Approximate values: calculated results with some random noise added.

Going by approximate DFT-r2SCAN, the ideal work of separation with unrelaxed surfaces for Pt₃Rh/SiO₂ (remark: a learned potential made the glass) should be about 0.44 J m⁻².
The ideal work of separation with unrelaxed surfaces for crystalline Mo₃ZrN₄/HfO₂, with 7 interfacial O atoms per nm² (remark: a learned potential made the glass), according to approximate DFT-r2SCAN, is 2.51 J m⁻².
The work of separation without relaxation for the 1T-TaS₂–monolayer MoSSe (S side down) interface, according to approximate r²SCAN+rVV10, is about 0.01 J m⁻².
Estimated work of separation without relaxation for the Ru (10-11)–monolayer WSe₂ interface (approximate r²SCAN+rVV10): 1.3 J m⁻².
System: the Cr (110)–monolayer MoSi₂N₄ interface; functional: approximate r²SCAN+rVV10; work of separation without relaxation: about 0.74 J m⁻².
We report the approximate DFT-r2SCAN ideal work of separation with unrelaxed surfaces for NbV/Al₂O₃ (remark: a learned potential made the glass) as 2.01 J m⁻².
According to approximate DFT-r2SCAN, the ideal work of separation with unrelaxed surfaces for W₃Tl/HfO₂ (remark: a learned potential made the glass) equals 1.1 J m⁻².
For a system consisting of crystalline WZrN₂/HfO₂, with 2 interfacial O atoms per nm² (remark: a learned potential made the glass), the approximate DFT-r2SCAN ideal work of separation with unrelaxed surfaces is about 2.34 J m⁻².
Entry for the Au (100)–monolayer WSSe (Se side down) interface: approximate r²SCAN+rVV10 work of separation without relaxation = 0.5 J m⁻².
Here the ideal work of separation with unrelaxed surfaces for largely disordered Y₃Ta/HfO₂, with 4.5 interfacial O atoms per nm² (remark: a learned potential made the glass) is given by approximate DFT-r2SCAN as 4.22 J m⁻².
[approximate r²SCAN+rVV10] The work of separation without relaxation for the HfN (100)–monolayer ZrS₃ interface (remark: the sheet didn't stay whole) is about 4.11 J m⁻².
